Machine-learning estimates, not calculations

According to surrogate HSE06, a nearest-neighbor pair of a Ni_i interstitial and an As_C substitution in diamond has a pair binding energy (As_C(0) + Ni_i(-1) → As_C–Ni_i(-1)) of 2.64 eV. At the ML-HSE06 level, substitutional tungsten on the zirconium sublattice beside scandium substituting for zirconium in monoclinic ZrO2 (remark: shallow levels aren't counted) shows a thermodynamic 0/-1 level above the valence band of 3.74 eV. According to ML-estimated HSE06, a complex of a K_Ga substitution and Ti in place of one Ga atom in β-Ga2O3 has a binding energy (positive if they attract) (K_Ga(-1) + Ti_Ga(+1) → K_Ga–Ti_Ga(0)) of 0.84 eV. According to estimated HSE06, In on Si's site next to Zn on Si's site in Si2N2O (space group Cmc21) (remark: shallow levels aren't counted) has a ε(-1/-2) referenced to the valence band edge of 1.92 eV. According to estimated HSE06, vacancy-mediated Ta diffusion in ZnTe (space group F-43m) (zinc-blende, on Zn's site, paired with a vacancy of Zn, charge +1) has a diffusion barrier of 1.64 eV. According to ML-predicted r2SCAN, Ni migration by the interstitial mechanism in HfSiO4 (space group I41/amd) (zircon-type, charge +1) has a migration barrier of 0.45 eV. According to ML-predicted HSE06, La on Ga's site next to Zn on Ga's site in zinc-blende GaAs (remark: shallow levels aren't counted) has a ε(0/-1) − E_V of 0.1 eV. At the ML-estimated HSE06 level, Ga on Al's site next to P on N's site in wurtzite AlN (space group P63mc) (remark: shallow levels aren't counted) shows a transition level above valence band (+1/0) of 0.92 eV. At the surrogate HSE06 level, Ga at a Hf site beside Fe substituting for Hf in Hf0.5Zr0.5O2 in hafnia's polar orthorhombic form, with Hf and Zr in alternate (001) planes shows a binding energy (positive if they attract) (Fe_Hf(0) + Ga_Hf(0) → Fe_Hf–Ga_Hf(0)) of 0.47 eV. According to surrogate HSE06, S on O's site next to interstitial F in polar orthorhombic HfO2 has a binding energy associated with S_O(-2) + F_i(-1) → S_O–F_i(-3) of 0.52 eV. At the surrogate HSE06 level, N on Si's site next to interstitial Cr in diamond cubic Si (space group Fd-3m) (remark: shallow levels aren't counted) shows a transition level above valence band (+1/0) of 0.23 eV. At the ML-HSE06 hybrid DFT level, interstitial Cl next to interstitial vanadium (V, which isn't a vacancy) in rutile SnO2 (space group P42/mnm) shows a binding energy Eb (energy released on pairing) for Cl_{i} (q = +1) + vanadium_{i} (q = 0) + e⁻ → (Cl_{i}–vanadium_{i}) (q = 0) of 0.9 eV. At the ML-estimated HSE06 level, the Y_Si substitutional defect with a single F interstitial as its nearest neighbour in alpha-quartz SiO2 shows a binding energy (attraction positive) for Y_Si(0) + F_i(+1) → Y_Si–F_i(+1) of 1.87 eV. At the ML-r2SCAN level, the +3 state of mobile interstitial Mn in LaAlO3 (space group R-3c) (rhombohedral) shows a migration enthalpy of 1.54 eV. At the estimated r2SCAN level, Re in interstitial configuration, q = +1 in WSe2 (bulk 2H) shows a migration barrier of 1.49 eV. At the surrogate HSE06 level, a single H interstitial and Na at a site normally held by Zn on neighbouring sites in zinc-blende ZnSe (remark: shallow levels aren't counted) shows a 0/-2 thermodynamic level (from VBM) of 2.28 eV. According to surrogate HSE06, C on O's site next to Y on Sn's site in litharge-type SnO has a binding energy for all-neutral constituents of 0.07 eV. At the ML-HSE06 level, substitutional Hf on the Ga site adjacent to one O atom in place of a host N atom in wurtzite GaN (space group P63mc) (remark: shallow levels aren't counted) shows a E(+2/0) − E_VBM of 3.06 eV. According to ML-HSE06, interstitial vanadium neighboring S replacing O in rock-salt MgO has a binding energy (positive if they attract) (between neutral defects) of 0.42 eV. According to ML-HSE06, F on O's site next to interstitial Fe in quartz-type GeO2 (remark: shallow levels aren't counted) has an energy of the +3/+2 transition above the valence band top of 1.39 eV. At the estimated HSE06 level, Mn on In's site next to S on As's site in In0.5Ga0.5As, with In and Ga in alternate (001) planes (the real alloy is mostly random) shows a binding energy (positive if they attract) (Mn_In(-1) + S_As(+1) → Mn_In–S_As(0)) of 0.54 eV. At the ML-predicted r2SCAN level, Mo migration by the interstitial mechanism in InP (space group F-43m) (zinc-blende, charge +3) shows an energy barrier for diffusion (excluding formation) of 1.72 eV. At the estimated HSE06 level, In on the Y sublattice and F substituting for O on neighbouring sites in cubic Y2O3 shows a binding energy (positive if they attract) (F_O(+1) + In_Y(0) → F_O–In_Y(+1)) of 0.19 eV. According to ML-estimated HSE06, the first-neighbour pair formed by the N_i defect and one Li atom in place of a host Be atom in bromellite (BeO) has a binding energy (positive if they attract) (Fermi level at the valence band's top) of 1.75 eV. At the estimated HSE06 level, the Si_Al-Ta_Al complex in alpha-Al2O3 shows a stabilization energy of the pair in Si_Al(-1) + Ta_Al(-1) → Si_Al–Ta_Al(-2) of 1.78 eV. According to estimated HSE06, Na on the B sublattice immediately neighbouring one Ca atom in place of a host B atom in h-BN (space group P63/mmc) (remark: shallow levels aren't counted) has a +1/0 level below the conduction band minimum of 3.97 eV. At the surrogate HSE06 level, a single Cu atom replacing Si with Be at a site normally held by C as its nearest neighbour in 4H-SiC shows a binding energy with the Fermi level at the valence band's top of 2.29 eV. At the ML-HSE06 level, substitutional Fe on the Zn sublattice diffusing with a Zn vacancy in charge state -1 in ZnO (wurtzite) shows an activation energy for migration of 1.15 eV. At the ML-predicted HSE06 level, I(Te) diffusing via V(Te) in charge state +1 in CdTe (space group F-43m) (zinc-blende) shows an activation energy for migration of 1.71 eV. According to surrogate HSE06, Sb on Si's site next to interstitial Co in zinc-blende SiGe (space group F-43m) (an ordered alloy) has a binding energy in the neutral charge state of 0.19 eV. According to surrogate HSE06, a complex of a Mg_Ti substitution and a K interstitial in tetragonal SrTiO3 has a neutral complex dissociation energy of 2.54 eV. At the ML-estimated HSE06 level, La occupying one Si site next to substitutional Mg on the Si site in β-Si3N4 shows a binding energy (positive if they attract) (Fermi level at the conduction band's bottom) of -1.05 eV.